Q: What does ML-r2SCAN+rVV10 give for SrSnPb2SeS3 (space group P-1)?
A: The cohesive energy is 3.95 eV atom⁻¹.